Estimates for ideal, clean interfaces

ML-predicted r2SCAN+rVV10 gives an AuZn(110)/cubic ZrO2(110) junction (remark: this method failed a lab check: work of separation) an ideal work of separation (W_sep) of 1.3 J m-2.
ML-predicted r2SCAN+rVV10 gives a MgTe(10-10)/Sr3SiO(010) junction an ideal work of separation (W_sep) of 1.2 J m-2.
ML-predicted r2SCAN+rVV10 predicts that an Os(0001)/Pt2Te3(0001) junction has an ideal work of separation (W_sep) of 1.8 J m-2.
ML-predicted r2SCAN+rVV10 gives a HfW2(110)/LaTaO4(100) junction (remark: this method failed a lab check: work of separation) an ideal work of separation (W_sep) of 2.1 J m-2.
ML-predicted r2SCAN+rVV10 predicts that Pnma Cr3C(011) on Fd-3m YPt2(110) has an ideal work of separation (W_sep) of 4.2 J m-2.
ML-predicted r2SCAN+rVV10 gives a CoSi2(111)/AgAlTe2(101) junction (remark: this method failed a lab check: work of separation) an ideal work of separation (W_sep) of 1.1 J m-2.
ML-predicted r2SCAN+rVV10 predicts that a ScPt3(100)/In(101) junction has an ideal work of separation (W_sep) of 3.3 J m-2.
ML-predicted r2SCAN+rVV10 gives a Pt(111)/Ba2CaWO6(110) junction (remark: this method failed a lab check: work of separation) an ideal work of separation (W_sep) of 1.4 J m-2.